Machine-learning estimates, not calculations

Calculations on B on N's site next to interstitial K in bulk hexagonal BN with estimated HSE06 yield a binding energy (positive if they attract) (B_N(-2) + K_i(+1) → B_N–K_i(-1)) of 3.25 eV.
With estimated HSE06, we obtain for Zn occupying one Ge site and the Cl-on-Ge substitution on neighbouring sites in germanium a binding energy for all-neutral constituents of 2.79 eV.